Estimated by a model fitted to DFT

ML-estimated HSE06 run on Ge (germanium), Cl(i)-Li(i) finished: association energy (energy released on pairing) for neutral pair from neutral constituents = 0.46 eV
surrogate HSE06 run on AlN (aluminium nitride), Co(i)-Fe(i) finished: association energy (energy released on pairing) for n-type limit, E_F = E_c = 0.74 eV
ML-predicted HSE06 run on HfSiO4 (space group I41/amd), Al on Si's site next to Cl on O's site finished: association energy (energy released on pairing) for Al(Si)′ + Cl(O)′ → (Al(Si)-Cl(O))′′ = -0.29 eV
ML-HSE06 run on α-quartz GeO2 (space group P3121), Si on O's site next to Ta on Ge's site finished: association energy (energy released on pairing) for Si(O)′ + Ta(Ge)^{•} → (Si(O)-Ta(Ge))^{×} = 1.48 eV
ML-predicted HSE06 run on alpha-quartz silicon dioxide, F(O)-Li(i) finished: association energy (energy released on pairing) for E_F = E_v + E_g/2 = -0.82 eV
estimated HSE06 run on monoclinic ZrO2 (space group P21/c), W on Zr's site next to interstitial N finished: association energy (energy released on pairing) for W(Zr)^{••} + N(i)^{•} → (W(Zr)-N(i))^{•••} = 0.03 eV
ML-estimated HSE06 run on diamond cubic Si (space group Fd-3m), In on Si's site next to Zn on Si's site finished: association energy (energy released on pairing) for neutral pair from neutral constituents = 1.47 eV
ML-predicted HSE06 run on beta-trisilicon tetranitride, B(Si)-C(i) finished: association energy (energy released on pairing) for p-type limit, E_F = E_v = 2.86 eV
ML-HSE06 run on hexagonal La2O3 (space group P-3m1), Ti on La's site next to interstitial Ni finished: association energy (energy released on pairing) for neutral pair from neutral constituents = 0.65 eV
ML-estimated HSE06 run on β-Ga2O3 (space group C2/m), Lu on Ga's site next to Zr on Ga's site finished: association energy (energy released on pairing) for Lu(Ga)^{×} + Zr(Ga)^{•} → (Lu(Ga)-Zr(Ga))^{•} = 0.06 eV
ML-HSE06 run on rutile stannic oxide, Ga(Sn)-Cr(i) finished: association energy (energy released on pairing) for p-type limit, E_F = E_v = 0.95 eV
ML-estimated HSE06 run on InGaZnO4 (indium gallium zinc oxide) (space group P2/m, no. 10), Al(In)-Si(O), chemically ordered alloy finished: association energy (energy released on pairing) for p-type limit, E_F = E_v = 1.18 eV
surrogate HSE06 run on ZnO (zinc(II) oxide), P(O)-Re(Zn) finished: association energy (energy released on pairing) for P(O)^{×} + Re(Zn)^{••} → (P(O)-Re(Zn))^{••} = 1.98 eV
ML-predicted HSE06 run on bixbyite In2O3 (space group Ia-3), P on In's site next to Sn on In's site finished: association energy (energy released on pairing) for E_F = E_v + E_g/2 = -0.4 eV
estimated HSE06 run on h-boron nitride, Ge(B)-La(B) finished: association energy (energy released on pairing) for Ge(B)^{•} + La(B)^{×} → (Ge(B)-La(B))^{•} = 0.43 eV
estimated HSE06 run on cubic yttrium(III) oxide, B(Y)-Hf(Y) finished: association energy (energy released on pairing) for B(Y)^{×} + Hf(Y)^{•} → (B(Y)-Hf(Y))^{•} = 0.36 eV
estimated HSE06 run on GaAs (gallium(III) arsenide), F(As)-F(i) finished: association energy (energy released on pairing) for neutral pair from neutral constituents = 2.15 eV
estimated HSE06 run on α-aluminium oxide, Be(Al)-Y(Al) finished: association energy (energy released on pairing) for neutral pair from neutral constituents = 0.51 eV
surrogate HSE06 run on baddeleyite-type hafnium dioxide, In(Hf)-O(i) finished: association energy (energy released on pairing) for E_F = E_v + E_g/2 = -0.25 eV
surrogate HSE06 run on zinc-blende AlAs (space group F-43m), F on As's site next to O on As's site finished: association energy (energy released on pairing) for F(As)^{×} + O(As)^{•} → (F(As)-O(As))^{•} = 0.98 eV
ML-predicted HSE06 run on 2H-tungsten(IV) selenide, Ag(W)-Va(W) finished: association energy (energy released on pairing) for Ag(W)^{×} + Va(W)′ → (Ag(W)-Va(W))′ = 1.79 eV
surrogate HSE06 run on rhombohedral LaAlO3 (space group R-3c), B on Al's site next to Sr on Al's site finished: association energy (energy released on pairing) for B(Al)^{•} + Sr(Al)^{••} → (B(Al)-Sr(Al))^{•••} = 0.71 eV
surrogate HSE06 run on 4H-SiC (space group P63mc), P on C's site next to interstitial Ni finished: association energy (energy released on pairing) for P(C)^{•} + Ni(i)^{•} → (P(C)-Ni(i))^{••} = -0.39 eV
ML-estimated HSE06 run on 2H-molybdenum(IV) sulfide, Ca(Mo)-Mo(S) finished: association energy (energy released on pairing) for n-type limit, E_F = E_c = 0.2 eV